# ML estimates for real and hypothetical materials (not calculations)

formula  symmetry  system  method  remark  result
monolayer phosphorene on Co(0001)  -  -  ML-r2SCAN+rVV10  -  unrelaxed work of separation W_sep 3.27 J m-2
RbAsO3  R-3  -  ML-HSE06 hybrid DFT  without LO-TO splitting  maximum zone-center phonon frequency (no LO-TO splitting) 767 cm^-1
glassy silicon-antimony-selenium-sulfur (24 at.% Si, 28 at.% Sb, 20 at.% Se and 28 at.% S)  -  -  ML-r2SCAN meta-GGA  a learned potential made the glass  low-frequency dielectric constant 11.0
RbLiCl2  Cmcm  (100) surface, from the bulk band edges  ML-r2SCAN+rVV10  -  ionization potential 6.72 eV
amorphous Si70Na11Ca10La9 oxide  -  -  ML-r2SCAN+rVV10  a learned potential made the glass  modulus of elasticity 64 GPa
MgV2O6  C2/m  interstitial Li  ML-HSE06 hybrid DFT  further charges may be stable  (0/+) donor level above the valence band 2.94 eV
Ca8Rh5As  I-4  -  ML-r2SCAN+rVV10  -  formation enthalpy -0.47 eV atom⁻¹
HfSn(BO3)2  #148  -  ML-r2SCANh  without LO-TO splitting  maximum zone-center phonon frequency (no LO-TO splitting) 1266 cm^-1